Surrogate-model predictions

monoclinic HfO2, nearest-neighbour configuration of Na occupying one Hf site and the Ta_Hf substitutional defect; ML-HSE06; binding energy (positive if they attract) (between neutral defects) 4.07 eV